Estimates, from a fitted model

# ML-estimated forbidden gap [eV]; ML-estimated volume per atom [Å³]; ML-estimated shear modulus G [gigapascals]; ML-estimated indentation hardness [HV]
MnLiH$_{4}$NF$_{4}$: 5.92, 9.2, 19, 140
K$_{2}$Gd$_{2}$Sb$_{2}$Te$_{9}$ (C2/m, monoclinic): 0.60, 34, 13, 115
CsPb$_{0.47}$Sn$_{0.53}$I$_{3}$: 1.33, 46, 7.4, 51
K$_{3}$Ta$_{1.8}$Nb$_{0.2}$AsSe$_{11}$: 1.51, 28, 10, 121
CsSnCl2.8Br0.2: 2.63, 34, 10, 60
K$_{0.05}$Ag$_{1.95}$WO$_{4}$: 3.25, 14.6, 11, 220
Re$_{2}$Ru$_{4}$O$_{13}$: 0.53, 10.7, 90, 1356
K2HgS2: 2.85, 30, 10, 75
K6Mg9Si6SnS25: 3.43, 23, 18, 234
RbBr$_{0.6}$Cl$_{0.4}$: 7.30, 39, 7.0, 9.4
K$_{3}$In$_{3}$As$_{4}$: 0.82, 30, 16, 213
Ba$_{0.85}$Ca$_{0.15}$S: 3.61, 31, 27, 236
HgSb$_{2}$S$_{4}$: 1.73, 25, 12, 76
Cs2SnBr0.99Cl5.01: 4.16, 32, 5.8, 73
LiBiSe2: 0.21, 24, 21, 100
Sn$_{0.97}$Pt$_{0.03}$O (P4/nmm, tetragonal): 1.03, 18.0, 29, 283